# Properties predicted by machine learning for materials that may not exist

When the niobium selenide Nb9Se2 [I41/amd] is calculated with ML-DFT (r2SCAN), the vibrational free energy (200 K) is 9.3 meV/atom.

We ran ML-DFT (r2SCAN) on the calcium magnesium fluoride Ca6Mg7F26 [Immm] and found that its vibrational free energy (200 K) is 43.0 meV/atom.

We ran ML-r2SCAN+rVV10 on InAsS3 [Pnma] and found that its vibrational free energy (200 K) is 12.5 meV/atom.

We ran ML-DFT (r2SCAN) on the calcium gold silicide CaAuSi3 [I4mm] and found that its vibrational free energy (200 K) is 17.5 meV/atom.

When the hafnium aluminum phosphide Hf5AlP3 [P63/mcm] is calculated with ML-DFT (r2SCAN), the vibrational free energy (200 K) is 17.3 meV/atom.

We ran ML-DFT (r2SCAN) on BiPbS2Br [C2/m] and found that its vibrational free energy (200 K) is -15.7 meV/atom.

When YNbPt2Sn2 [R3m] is calculated with ML-DFT (r2SCAN), the vibrational free energy (200 K) is 1.4 meV/atom.

When intermetallic CaSc [Pm-3m] is calculated with ML-DFT (r2SCAN), the vibrational free energy (200 K) is -3.5 meV/atom.

When MnPdSn [F-43m] is calculated with ML-DFT (r2SCAN), the vibrational free energy (200 K) is -4.7 meV/atom.

We ran ML-r2SCAN+U on Li2GeF6 [P-3m1] and found that its vibrational free energy (200 K) is 51.3 meV/atom.

We ran ML-r2SCAN+rVV10 on the rubidium hydride RbH [Fm-3m] and found that its vibrational free energy (200 K) is 30.6 meV/atom.

When InMo2O2Cl7 [Pmmn] is calculated with ML-r2SCAN+U+rVV10, the vibrational free energy (200 K) is 16.3 meV/atom.